HgZn3Si4As8 (P-4, no. 81)
functional: ML-r²SCAN
remark: without LO-TO splitting
highest optical phonon frequency at Γ: 405 cm-1

Mg2CdHgBi2S7 (P21)
functional: ML-r²SCAN
remark: without LO-TO splitting
highest optical phonon frequency at Γ: 364 cm-1